According to ML-r²SCAN, the (011) surface of TiFe6Al5 in Immm has a r²SCAN ΔE_ads(F) of -1.73 eV.